Surrogate-model predictions

monoclinic hafnium oxide (space group P2_1/c, No. 14), Y(Hf)-S(O) associate by ML-hybrid DFT (HSE06) → binding energy Eb (S(O) (q = +4) + Y(Hf) (q = -1) ⇌ (S(O)–Y(Hf)) (q = +3), > 0 is attractive) 1.22 eV
SiC (space group P63mc), O migration by the vacancy mechanism, 4H, on Si's site, paired with a vacancy of Si, charge -2 by ML-predicted DFT (r2SCAN) → migration barrier 6.07 eV
alpha-Al2O3 (space group R-3c), Sr on Al's site next to Zn on Al's site by ML-estimated hybrid DFT (HSE06) → binding energy Eb (neutral pair from neutral constituents, > 0 is attractive) 0.77 eV
wurtzite gallium nitride (space group P6_3mc, No. 186), Na(i)-F(i) associate by ML-predicted hybrid DFT (HSE06) → binding energy Eb (F(i) (q = 0) + Na(i) (q = +1) ⇌ (F(i)–Na(i)) (q = +1), > 0 is attractive) 0.47 eV
α-quartz silica (space group P3_221, No. 154), Li(i)-C(i) associate by surrogate hybrid DFT (HSE06) → binding energy Eb (Fermi energy at the valence band edge, > 0 is attractive) -1.73 eV
diamond cubic silicon (space group Fd-3m, No. 227), Pd(Si)-Al(Si) associate by ML-hybrid DFT (HSE06) → binding energy Eb (Fermi energy at the conduction band edge, > 0 is attractive) 0.29 eV